| Formula | Space group | Theory | Stiffness matrix element C12 [GPa] |
|---|---|---|---|
| ordered CaTe0.25Se0.75 | Cmc21, No. 36 | ML-r2SCAN+rVV10 | 23 |